BiC₂Co₆Ge₄Hf₇ (P-6m2, no. 187)
functional: ML-r²SCAN
resistivity times mean free path along worst axis: 92 ×10⁻¹⁶ Ω m²

BCu₂Rh₄Y₂ (I4/mmm, no. 139)
functional: ML-r²SCAN
resistivity times mean free path along worst axis: 22.2 ×10⁻¹⁶ Ω m²

Ag₂Ba₅Ir (C2/m, no. 12)
functional: ML-r²SCAN
resistivity times mean free path along worst axis: 55 ×10⁻¹⁶ Ω m²

Al₃Pd₂Ti (P-3m1, no. 164)
functional: ML-r²SCAN
resistivity times mean free path along worst axis: 23.2 ×10⁻¹⁶ Ω m²